Machine-learning estimates, not calculations

{"compound": "HfO2", "space_group": "P21/c", "system": "B_Hf + V_Hf complex with charge -5, monoclinic", "method": "surrogate r2SCAN", "hopping barrier for long-range diffusion [eV]": 2.27}